{"formula": "Ni2Pt3Fe2", "sg": "C2/m, No. 12", "case": "(31-1) slab", "xc": "ML-r2SCAN", "specific surface energy [J/m²]": 1.8}
{"formula": "Zn3MoN4", "sg": "Pmn21", "case": "(120) surface", "xc": "ML-r2SCAN", "specific surface energy [J/m²]": 1.0}
{"formula": "AlNaCs2O3", "sg": "C2/m, No. 12", "case": "(20-3) slab", "xc": "ML-r2SCAN", "specific surface energy [J/m²]": 0.3}
{"formula": "RuTi6Te2", "sg": "P-62m, No. 189", "case": "(11-21) slab", "xc": "ML-r2SCAN", "specific surface energy [J/m²]": 1.4}